Estimated by a model fitted to DFT

At the ML-HSE06 level, the Hf-on-Ga substitution adjacent to the O-on-N substitution in wurtzite GaN (remark: shallow levels aren't counted) shows a +2/0 ionization level above the VBM of 3.06 eV. According to estimated HSE06, substitutional Ni on the In site and an extra Co atom between lattice sites side by side in zinc-blende InP in F-43m has a defect-pair binding energy for Ni_In(0) + Co_i(+1) → Ni_In–Co_i(+1) of 0.77 eV. According to ML-HSE06, an interstitial Fe atom paired with O substituting for P at nearest-neighbour distance in cubic GaP (remark: shallow levels aren't counted) has a (+1/0) level measured from the valence band maximum of 1.04 eV. According to surrogate HSE06, Se on Ge's site next to interstitial Ge in α-Ge has a neutral complex dissociation energy of 1.09 eV. At the estimated HSE06 level, beryllium in place of one gallium atom next to strontium on the gallium site in monoclinic Ga2O3 shows an association energy for Be_Ga(0) + Sr_Ga(0) → Be_Ga–Sr_Ga(0) of 1.29 eV. At the estimated HSE06 level, La on Al's site next to P on N's site in wurtzite AlN shows a binding energy for La_Al(0) + P_N(+2) → La_Al–P_N(+2) of 1.03 eV. At the ML-predicted HSE06 level, an extra, interstitial Cu atom paired with an extra, interstitial Na atom in polar orthorhombic HfO2 (remark: shallow levels aren't counted) shows an energy of the +3/+2 transition above the valence band top of 2.07 eV. According to ML-estimated r2SCAN, the 0 state of diffusing Ru interstitials in Si2N2O (orthorhombic) has a kinetic barrier to long-range diffusion of 0.7 eV. According to ML-predicted HSE06, Cd at a site normally held by Ge adjacent to substitutional P on the Si site in SiGe, ordered as zinc blende (the real alloy is random) has a binding energy for all-neutral constituents of 1.8 eV. According to ML-HSE06, a complex of Sr occupying one Si site and an interstitial H atom at nearest-neighbour separation in β-Si3N4 has a binding energy evaluated at the valence band's top of 0.69 eV. At the surrogate HSE06 level, Sr on Zr's site next to Zn on Zr's site in baddeleyite (ZrO2) shows a Fermi-level-dependent binding energy at mid-gap of -0.39 eV. According to surrogate r2SCAN, Be in interstitial configuration in charge state +2 in C (diamond-cubic) has a migration enthalpy of 1.34 eV. According to ML-estimated r2SCAN, Zr atom at an interstitial site in charge state +2 in bulk 2H-WS2 has a rate-limiting migration barrier of 1.53 eV. According to ML-estimated HSE06, C on O's site next to Sn on Cu's site in cuprite Cu2O has a reaction energy gain for C_O(-1) + Sn_Cu(0) → C_O–Sn_Cu(-1) of 1.62 eV. According to ML-predicted HSE06, a nearest-neighbor pair of substitutional zirconium on the zinc sublattice and substitutional selenium on the tellurium sublattice in ZnTe in F-43m has a binding energy when E_F lies at the valence band's top of 0.12 eV. At the ML-estimated HSE06 level, the C_Cd-Sr_Cd complex in zinc-blende CdTe shows a stabilization energy of the pair in C_Cd(0) + Sr_Cd(0) → C_Cd–Sr_Cd(0) of 0.45 eV. At the ML-r2SCAN level, arsenic hopping via vacancies in In2O3 in Ia-3 (bixbyite, on O's site, paired with a vacancy of O, charge +1) shows a migration barrier of 2.27 eV. According to ML-HSE06, Hf at a site normally held by B paired with S on the As sublattice at nearest-neighbour distance in cubic BAs in F-43m has an energy lowering upon pairing, Hf_B(+1) + S_As(+1) → Hf_B–S_As(+2) of -0.12 eV. At the surrogate HSE06 level, C migration by the vacancy mechanism in Al2O3 in C2/m (θ-phase, on Al's site, paired with a vacancy of Al, charge -2) shows a migration barrier of 3.04 eV. At the ML-HSE06 level, a pair made of a tantalum-on-carbon substitution and a vanadium-on-silicon substitution in 4H-silicon carbide shows a complex binding energy for Ta(C)• + vanadium(Si)× → (Ta(C)-vanadium(Si))• (energy released on pairing) of 1 eV. According to ML-estimated HSE06, one W atom in place of a host Y atom as a nearest neighbour of the O_i defect in cubic Y2O3 in Ia-3 has a binding energy with the Fermi level at mid-gap of 1.8 eV. According to ML-HSE06, Ta at a site normally held by Ga and the F-on-Sb substitution on neighbouring sites in zinc-blende GaSb (remark: shallow levels aren't counted) has a transition level above valence band (0/-2) of 0.63 eV. At the estimated HSE06 level, Au occupying one Si site next to an interstitial N atom in Si-I shows a complex binding energy with E_F at the valence band's top of 0.91 eV. At the surrogate HSE06 level, the Na-on-In substitution paired with an extra Fe atom between lattice sites at nearest-neighbour distance in In0.5Ga0.5As, with In and Ga in alternate (001) planes (the real alloy is mostly random) shows a pair binding energy (Na_In(-2) + Fe_i(+1) → Na_In–Fe_i(-1)) of 0.92 eV. At the ML-estimated HSE06 level, a Cd_Sn substitution paired with the Sn vacancy in rutile SnO2 in P42/mnm shows a binding energy (positive if they attract) (between neutral defects) of 2.05 eV. According to ML-estimated r2SCAN, mobile interstitial Si with charge 0 in LiTaO3 in R3c (rhombohedral) has an activation energy for migration of 1.01 eV. According to ML-estimated HSE06, Al on Si's site next to As on O's site in HfSiO4 in I41/amd has a charge-conserving binding energy for Al_Si(-1) + As_O(+1) → Al_Si–As_O(0) of 0.78 eV. At the estimated HSE06 level, B on La's site next to Ni on La's site in hexagonal La2O3 shows a binding energy (positive if they attract) (between neutral defects) of 0.51 eV. At the ML-predicted r2SCAN level, In substituting Si and migrating via a Si vacancy in NiSi2 (fluorite-type) shows a migration barrier of 1.97 eV. At the ML-r2SCAN level, S migration by the interstitial mechanism in GeO2 in P42/mnm (rutile, charge +2) shows an energy barrier for diffusion (excluding formation) of 1.48 eV. According to surrogate HSE06, nitrogen substituting for oxygen next to yttrium replacing a hafnium atom in HfZrO4 in Pc (an ordered alloy) has a defect-pair binding energy for N_O(+2) + Y_Hf(-1) → N_O–Y_Hf(+1) of 0.44 eV. At the surrogate HSE06 level, the As vacancy directly beside K at a site normally held by Al in zinc-blende AlAs shows a binding energy (positive if they attract) (Fermi level at the conduction band's bottom) of 0.91 eV.